Estimates for ideal, clean interfaces

{"formula": "tetragonal MoO₂(100)/hexagonal C(0001) stack", "xc": "ML-r2SCAN+rVV10", "work of separation [J/m²]": 0.4}
{"formula": "Fm-3m HfN(100) on I4/mmm Pt2Si(112)", "xc": "ML-r2SCAN+rVV10", "work of separation [J/m²]": 3}
{"formula": "orthorhombic Pt₃Ge₂(001)/orthorhombic Cu₂SnTe₃(101) stack", "xc": "ML-r2SCAN+rVV10", "work of separation [J/m²]": 1.1}
{"formula": "Ce(001) deposited on TiO₂(001) (anatase type)", "xc": "ML-r2SCAN+rVV10", "remark": "this method failed a lab check: a work of adhesion's change between two substrates", "work of separation [J/m²]": 2.6}
{"formula": "hexagonal Co(10-11)/rhombohedral NaHoS₂(0001) stack", "xc": "ML-r2SCAN+rVV10", "remark": "this method failed a lab check: work of separation", "work of separation [J/m²]": 0.4}
{"formula": "rock-salt TmN(100)/orthorhombic Al₄CO₄(010) stack", "xc": "ML-r2SCAN+rVV10", "work of separation [J/m²]": 0.6}
{"formula": "cubic DyH₂(110)/orthorhombic Sr₂SnS₄(010) stack", "xc": "ML-r2SCAN+rVV10", "remark": "this method failed a lab check: work of separation", "work of separation [J/m²]": 0.9}
{"formula": "P63/mmc PtSn(10-10) on P63mc ZnO(11-20)", "xc": "ML-r2SCAN+rVV10", "remark": "this method failed a lab check: work of separation", "work of separation [J/m²]": 1}
{"formula": "Pmmn Cu3Al(021) on Fm-3m Cu(111)", "xc": "ML-r2SCAN+rVV10", "work of separation [J/m²]": 3.4}
{"formula": "1T'-MoTe₂(001)/hcp Er(0001) stack", "xc": "ML-r2SCAN+rVV10", "work of separation [J/m²]": 2.2}
{"formula": "Fm-3m Cu(110) on I41/amd TbVO4(100)", "xc": "ML-r2SCAN+rVV10", "remark": "this method failed a lab check: work of separation", "work of separation [J/m²]": 1.1}
{"formula": "TiSi₂(111) (Fddd)/orthorhombic PtGe(001) stack", "xc": "ML-r2SCAN+rVV10", "work of separation [J/m²]": 2.2}